Properties predicted by machine learning for possibly hypothetical materials (not simulated directly):

Ca$_{3}$SO$_{6}$ (space group P2$_{1}$/c)
functional: ML-r²SCAN
widest phononic band gap: 102 cm^-1